ML-DFT-r2SCAN gives Ba2Ca4Sn3Bi [P-4m2, tetragonal] a ħω_p (intraband, unscreened) of 2.36 eV. ML-DFT-r2SCAN predicts that Y2Cu6Ge3 [P-62m, hexagonal] has a ħω_p (intraband, unscreened) of 3.55 eV.